crystal; symmetry; system; functional; remark; result
a-Si0.63La0.37O0.726N0.726; -; -; ML-r²SCAN+rVV10; a learned potential made the glass; density 4.47 g cm⁻³
amorphous Ge24In3Se73; -; -; ML-r²SCAN+rVV10; a learned potential made the glass; formation energy E_f -0.17 eV per atom
a-Te0.48Zr0.46B0.06O1.635N0.223; -; -; ML-r2SCAN; a learned potential made the glass; static dielectric constant ε0 19.2
CoGaN2(001) (P4/mmm) [rock salt (100)] with a β-W(100) overlayer; -; -; ML-r²SCAN+rVV10; this method failed a lab check; work of separation (WoS) 4.40 J m-2
Ir(001) on Ta2O5(110); -; -; ML-r²SCAN+rVV10 with HSE06 band edges; -; Schottky barrier to the conduction band 2.11 eV
amorphous B36Si28Ta21Y15 oxide; -; -; ML-r²SCAN with HSE06's shift; "a learned potential made the glass; this method failed a lab check"; predicted E_Tauc 5.34 eV
amorphous 41.7BaO-39.3SiO2-19P2O5 (mol%); -; -; ML-r²SCAN+rVV10; a learned potential made the glass; formation energy E_f -2.94 eV per atom
BaSi2-type strontium digermanide; -; -; ML-r2SCAN; -; optical dielectric constant calculated with r2SCAN 13.3
C8H8CdN6S2; P2_1/c; -; ML-r²SCAN+rVV10; -; hole mass 6.7 m_0
GaB4As5; C2; -; ML-r²SCAN+rVV10; -; predicted Eg 1.07 eV
scandium orthoaluminate; Pnma; (100) slab; ML-RPBE; -; RPBE adsorption energy of H 0.94 eV
P4/nmm PrOI(001) on P42/mnm TiO2(100); -; -; ML-r²SCAN+rVV10 with HSE06 band edges; 4f levels left out; barrier height for holes going from PrOI to TiO2 1.57 eV
Cs2Ni(H2P2O7)2·2H2O; P-1; -; ML-r²SCAN+U; -; compression modulus 22.5 GPa
monolayer BiOI in contact with PtTe; -; -; ML-r²SCAN+rVV10; -; unrelaxed work of adhesion 0.25 J m-2
C10H16ClN; P-1; -; ML-HSE06; -; predicted Eg 4.87 eV
amorphous Ge23Te58Se19; -; -; ML-r²SCAN with HSE06's shift; "a learned potential made the glass; this method failed a lab check"; predicted E_Tauc 0.77 eV
Lu2Si2Pt10W3; Pmn21; -; ML-r2SCAN; -; compression modulus 232 GPa
Y5Si3 on c-BN(110); -; -; ML-r2SCAN; -; interfacial energy γ 2.66 J m-2
CdI10Pb2Rb2Sr; P2_1/c; (010) slab; ML-r²SCAN+rVV10; -; valence band maximum below the vacuum level 6.30 eV
film of cubic RuAl(111) on rhombohedral B(01-12); -; -; ML-r²SCAN+rVV10 with HSE06 band edges; this method failed a lab check; Schottky barrier to the conduction band 1.31 eV
Y3BO6; P1; Y vacancy; ML-HSE06; further charges may be stable; (+1/0) CTL above the VBM 1.17 eV
P-3m1 MgBr2(0001) on P42/mnm IrO2(110); -; -; ML-r²SCAN+rVV10; this method failed a lab check; work of separation (WoS) 0.29 J m-2
amorphous Ta0.9Y0.1O2.4 on 4H-SiC; -; -; ML-r²SCAN with hybrid band edges; "a learned potential made the glass; this method failed a lab check"; ΔEc (barrier for electrons) 0.34 eV
cesium lead barium fluoride Cs3Pb2BaF9; P-3m1; -; ML-r2SCAN; -; hole mass 0.94 m_0